Estimated by a model fitted to DFT

Within ML-r2SCAN+rVV10, R-3m AgScO2(0001) on P63mc CdSe(10-10) is found to have a work of separation of 1.26 J/m². fcc Cu(110) on top of monoclinic ScTaO4(010) was studied in ML-r2SCAN+rVV10 (remark: this method failed a lab check: work of separation), where its work of separation equals 1.03 J/m². Within ML-r2SCAN+rVV10, Pu2C3-type Y2C3(110) on top of face-centered cubic Al(100) is found to have a work of separation of 1.96 J/m². Within ML-r2SCAN+rVV10, Fm-3m GeTe(100) on P63/mmc GaS(0001) is found to have a work of separation of 0.28 J/m². Within ML-r2SCAN+rVV10, TiSi2(010) (Cmcm) on top of body-centered cubic V(110) is found to have a work of separation of 5.1 J/m². D8m W5Si3(110) on top of MgCu2-type YNi2(110) was studied in ML-r2SCAN+rVV10, where its work of separation equals 4.42 J/m². Im-3m K(110) on Fm-3m NaBr(110) was studied in ML-r2SCAN+rVV10 (remark: this method failed a lab check: work of separation), where its work of separation equals 0.3 J/m². Within ML-r2SCAN+rVV10, Pm-3m YPd3(100) on Fm-3m RbI(100) (remark: this method failed a lab check: work of separation) is found to have a work of separation of 0.74 J/m². Within ML-r2SCAN+rVV10, emplectite BiCuS2(001) on top of wurtzite-kesterite Ag2ZnSiS4(010) is found to have a work of separation of 0.73 J/m². Within ML-r2SCAN+rVV10, B2 SmRh(110) on top of B1 LaBi(100) is found to have a work of separation of 1.54 J/m². tetragonal CuAl2(101) on top of trigonal Ta2C(01-11) was studied in ML-r2SCAN+rVV10, where its work of separation equals 3.09 J/m². Within ML-r2SCAN+rVV10, orthorhombic MgTe2O5(010) on top of trigonal BiPO4(0001) is found to have a work of separation of 0.96 J/m². Within ML-r2SCAN+rVV10, P63/mmc Cr2AlC(0001) on I4/mmm MoSi2(110) is found to have a work of separation of 5.02 J/m². Within ML-r2SCAN+rVV10, Pm-3m ScPt(110) on P63/mmc CuS(0001) is found to have a work of separation of 2.28 J/m². Within ML-r2SCAN+rVV10, Pm-3m NiAl(110) on Pm-3m PbTiO3(100) (remark: this method failed a lab check: work of separation) is found to have a work of separation of 1.47 J/m². body-centered cubic K(111) on top of rhombohedral Sb2Te2Se(0001) was studied in ML-r2SCAN+rVV10 (remark: this method failed a lab check: work of separation), where its work of separation equals 0.79 J/m². Within ML-r2SCAN+rVV10, hexagonal NiSb(10-10) on top of orthorhombic AgCuS(001) (remark: this method failed a lab check: work of separation) is found to have a work of separation of 1.34 J/m². Pm-3m PdCu3(110) on Pm-3m CsCl(110) was studied in ML-r2SCAN+rVV10 (remark: this method failed a lab check: work of separation), where its work of separation equals 0.61 J/m². body-centered cubic Li(111) on top of cubic CoGa(110) was studied in ML-r2SCAN+rVV10, where its work of separation equals 1.99 J/m². hexagonal AuSn(10-10) on top of hexagonal BN(0001) was studied in ML-r2SCAN+rVV10 (remark: this method failed a lab check: work of separation), where its work of separation equals 0.3 J/m². Im-3m Ta(111) on Fm-3m Cu(100) was studied in ML-r2SCAN+rVV10, where its work of separation equals 3.62 J/m². Within ML-r2SCAN+rVV10, CrB-type NiB(111) on top of InSe(0001) (P-6m2) (remark: this method failed a lab check: work of separation) is found to have a work of separation of 0.34 J/m². I4mm Pb2ZrTiO6(110) [perovskite (100)] on P-3m1 SrMg2Sb2(0001) was studied in ML-r2SCAN+rVV10, where its work of separation equals 1.34 J/m². cubic RhSi(111) on top of hexagonal C(0001) was studied in ML-r2SCAN+rVV10, where its work of separation equals 0.62 J/m². Within ML-r2SCAN+rVV10, cubic TiRu(100) on top of monoclinic Ag2SiS3(001) (remark: this method failed a lab check: work of separation) is found to have a work of separation of 2.55 J/m². hexagonal Pt2Ge(10-10) on top of face-centered cubic Pd(111) was studied in ML-r2SCAN+rVV10, where its work of separation equals 3.47 J/m². Within ML-r2SCAN+rVV10, I4/mmm In(001) on I41/a CaMoO4(001) (remark: this method failed a lab check: work of separation) is found to have a work of separation of 0.4 J/m². Within ML-r2SCAN+rVV10, Pmmn Ag3Sn(100) on P6/mmm LaCu2(10-11) is found to have a work of separation of 1.94 J/m². Within ML-r2SCAN+rVV10, B3 BeTe(100) on top of cubic CaTe(100) is found to have a work of separation of 0.5 J/m². Within ML-r2SCAN+rVV10, rhombohedral MgPSe3(0001) on top of cubic GaN(111)A is found to have a work of separation of 1.2 J/m². Fm-3m LaMg3(110) on P63/mmc Nb2GaC(0001) was studied in ML-r2SCAN+rVV10, where its work of separation equals 2.92 J/m². L12 VRh3(110) on top of orthorhombic La3TaO7(001) was studied in ML-r2SCAN+rVV10 (remark: this method failed a lab check: work of separation), where its work of separation equals 2.59 J/m².